Estimated by a model fitted to DFT

With ML-predicted HSE06, we obtain for the first-neighbour pair formed by a single Cl atom replacing C and the K interstitial in 4H-SiC a charge-conserving binding energy for Cl_C(-1) + K_i(+1) + e⁻ → Cl_C–K_i(-1) of 1.16 eV.
With ML-predicted HSE06, we obtain for the Si monovacancy in the first coordination shell of Sn on the Si sublattice in beta-Si3N4 a binding energy associated with Sn_Si(0) + v_Si(-3) → Sn_Si–v_Si(-3) of 0.56 eV.
With estimated HSE06, we obtain for the nearest-neighbour configuration of substitutional Sr on the In site and an interstitial F atom in bixbyite In2O3 an association energy for Sr_In(-1) + F_i(-1) → Sr_In–F_i(-2) of 0.11 eV.
Calculations on As occupying one La site with Nb substituting for La as its nearest neighbour in hexagonal La2O3 (P-3m1) with ML-predicted HSE06 yield a binding energy for E_F pinned at the conduction band's bottom of 0.24 eV.
With ML-predicted HSE06, we obtain for In on the Ga sublattice next to the La-on-Ga substitution in β-Ga2O3 (C2/m) a binding energy of the pair in charge state +1 of 0.01 eV.
Calculations on interstitial K next to interstitial Li in α-GaN with surrogate HSE06 yield a binding energy (positive if they attract) (Fermi level at the valence band's top) of -0.28 eV.
With ML-HSE06, we obtain for a nearest-neighbor pair of substitutional Zn on the Ga sublattice and a Ca atom occupying a Ga site in ZB GaAs a binding energy in the neutral charge state of 0 eV.
Calculations on the Be_Sn-In_Sn pair in rutile SnO2 with ML-predicted HSE06 yield a reaction energy gain for Be_Sn(+1) + In_Sn(0) → Be_Sn–In_Sn(+1) of 1.21 eV.
Calculations on substitutional iron on the aluminum sublattice next to an extra, interstitial oxygen atom in alpha-Al2O3 (R-3c) with estimated HSE06 yield an energy released by the reaction Fe_Al(-2) + O_i(-2) → Fe_Al–O_i(-4) of -0.55 eV.
Calculations on a cobalt atom at an interstitial site beside a V_Si vacancy in silicon with ML-HSE06 yield a binding energy evaluated at the conduction band's bottom of 2.01 eV.
With estimated HSE06, we obtain for phosphorus on the selenium site paired with phosphorus on the selenium site in 2H-WSe2 a binding energy when E_F lies at the conduction band's bottom of -0.25 eV.
With estimated HSE06, we obtain for an interstitial Cu atom and an extra Na atom between lattice sites side by side in cubic BN a binding energy (positive if they attract) (Cu_i(+2) + Na_i(+1) → Cu_i–Na_i(+3)) of -1.03 eV.
With estimated HSE06, we obtain for a nearest-neighbor pair of an extra, interstitial Cr atom and Ca substituting for Zn in zinc-blende ZnTe a binding energy (positive if they attract) (Ca_Zn(0) + Cr_i(0) → Ca_Zn–Cr_i(0)) of 0.18 eV.
Calculations on the P_O-Sc_La pair in rhombohedral LaAlO3 with surrogate HSE06 yield a binding energy (positive if they attract) (Fermi level at mid-gap) of 0.49 eV.
Calculations on Mn on Al's site next to a vacancy of Al in wurtzite AlN with estimated HSE06 yield a binding energy (positive if they attract) (between neutral defects) of 0.72 eV.
Calculations on a Cu_i interstitial paired with interstitial F in m-HfO2 with estimated HSE06 yield a reaction energy gain for Cu_i(-1) + F_i(-1) → Cu_i–F_i(-2) of 0.22 eV.